Note: every value here is a machine-learned estimate of the named method's result; none was calculated or measured. Some random noise has been added.

For Al at an interstitial site sitting between the Er2Pt (relaxed from COD 1524412) film and the SiGe(110) surface (remark: an idealized interface), the interfacial segregation energy at the ML-estimated r2SCAN level of theory is about -2.94 eV.
The table lists the ML-estimated r2SCAN bulk-to-interface segregation energy for an extra S atom between lattice sites at the junction of Y (hcp) and Si(111) (remark: an idealized interface) as -7.9 eV.
We report the ML-estimated r2SCAN interface segregation energy (lowest-energy interface site minus semiconductor bulk site) for Ge on the Si sublattice at the junction of amorphous Al2O3 and Si(001) (remark: an idealized interface; a learned potential made the glass) as 0.41 eV.
Our ML-estimated r2SCAN estimate of the dopant segregation energy (positive if the dopant prefers the semiconductor interior to every interface site) for an extra Hf atom between lattice sites at the junction of Nb (bcc) and SiGe(001) (remark: an idealized interface) is -3.49 eV.
Based on ML-estimated r2SCAN, the interfacial segregation energy for substitutional N in the interfacial region of Hf5Ge3/SiGe(001) (remark: an idealized interface) is estimated at -4.7 eV.
The value we adopt for the ML-estimated r2SCAN segregation energy (negative when the best interface site is more stable than a site inside the semiconductor) of a single Sc interstitial at the interface between YSi and SiGe(110) (remark: an idealized interface) is -1.54 eV.
For reference, the ML-estimated r2SCAN best-site segregation energy (interface minus semiconductor interior) for WGe2 (MoSi2 type) on Si(110) with the F interstitial at the interface (remark: an idealized interface) is -1.22 eV.
